Approximate values from a learned model:

ML-r2SCAN+rVV10 predicts that RbMg₃CdSb₃ (space group Pmm2) has an electron effective mass of 0.31 m_e.
ML-DFT-r2SCAN predicts that Li₂BaTa₂O₇ (space group P4₂/nmc) has an electron effective mass of 0.57 m_e.
ML-r2SCAN+rVV10 predicts that Y₂Sc₄FeCl₁₄ (space group Cmc2₁) has an electron effective mass of 14.8 m_e.
ML-DFT-r2SCAN predicts that SrUO4 (space group Pmm2) has an electron effective mass of 15.2 m_e.